Estimates from a network trained on simulations for real and hypothetical materials (not simulated directly)

formula, functional, ΦBn [eV]
TiN (001) coating on KBr (001) (rock salt type), ML-r²SCAN+rVV10 with HSE06 band edges, 1.36
RuAl (110) coating on LiCl (110) (rock salt type), ML-r²SCAN+rVV10 with HSE06 band edges, 3.60
Hf(0001) on In2O3(0001) (corundum structure), ML-r²SCAN+rVV10 with HSE06 band edges, -0.68
CoAl(110) on Ga2O3(11−20) (corundum structure), ML-r²SCAN+rVV10 with HSE06 band edges, 0.47